Estimated by a model fitted to DFT

Q: What does ML-HSE06 give for the (W_Hf + Cr_i) complex in polar orthorhombic hafnium oxide (Pca21) (remark: shallow levels aren't counted)?
A: The ε(0/-) − Ev is 4.55 eV.